Values estimated by a neural network.

We ran ML-r2SCAN+rVV10 on Se11H9NO2 in Cc and found that its average electron effective mass is 2.01 m₀. When Ba6Bi3As in P21/c is calculated with ML-r2SCAN+rVV10, the average electron effective mass is 0.191 m₀. When orthorhombic In2Ca5Sb2P4 in Pbam is calculated with ML-r2SCAN meta-GGA, the average electron effective mass is 0.33 m₀. We ran ML-r2SCAN meta-GGA on monoclinic Li2P4O6·2H2O in C2 and found that its average electron effective mass is 2.16 m₀.